ML estimates for real and hypothetical materials (not calculations):

We ran ML-r²SCAN+rVV10 and r²SCAN on MgAl7In7Sb16 in P-4m2 and found that its unsigned hydrostatic piezo coefficient dh is 0.00 pC/N. When Ca3P4 in P-421m is calculated with ML-r²SCAN+rVV10 and r²SCAN, the unsigned hydrostatic piezo coefficient dh is 0.16 pC/N. When BaCaMgPSb in Cmc21 is calculated with ML-r²SCAN+rVV10 and r²SCAN, the unsigned hydrostatic piezo coefficient dh is 3.01 pC/N. We ran ML-r²SCAN and PBEsol+U on MnP3S6Tl in P31c and found that its unsigned hydrostatic piezo coefficient dh is 4.77 pC/N. When BIn3Pb6S15Sc6Se6 in Cmc21 is calculated with ML-r²SCAN, the unsigned hydrostatic piezo coefficient dh is 6.64 pC/N. When Y3MnAlSe7 in P63 is calculated with ML-r²SCAN and HSE06, the unsigned hydrostatic piezo coefficient dh is 7.49 pC/N. When S6Si2Ti in Fdd2 is calculated with ML-r²SCAN, the unsigned hydrostatic piezo coefficient dh is 3.35 pC/N. When AsKSn in P63mc is calculated with ML-r²SCAN+rVV10 and r²SCAN, the unsigned hydrostatic piezo coefficient dh is 2.99 pC/N. We ran ML-r²SCAN on H6O10P3Rb3Sn in I41md and found that its unsigned hydrostatic piezo coefficient dh is 3.25 pC/N. We ran ML-r²SCAN on Au4Se4Ti in I-42m and found that its unsigned hydrostatic piezo coefficient dh is 0.12 pC/N. When SrCuO2 in Pna21 is calculated with ML-r²SCAN, the unsigned hydrostatic piezo coefficient dh is 1.89 pC/N. When As3Be2NSn2 in C2 is calculated with ML-r²SCAN, the unsigned hydrostatic piezo coefficient dh is 1.17 pC/N. We ran ML-r²SCAN on Al4HgP4Se in R3m and found that its unsigned hydrostatic piezo coefficient dh is 0.49 pC/N. When AsCeKS4 in P21 is calculated with ML-r²SCAN+rVV10 and HSE06, the unsigned hydrostatic piezo coefficient dh is 8.16 pC/N. We ran ML-r²SCAN+rVV10 and r²SCAN on AlCdSbTe in Pmn21 and found that its unsigned hydrostatic piezo coefficient dh is 0.48 pC/N. We ran ML-r²SCAN+rVV10 and r²SCAN on Ag2MgGeTe4 in I-42m and found that its unsigned hydrostatic piezo coefficient dh is 0.00 pC/N.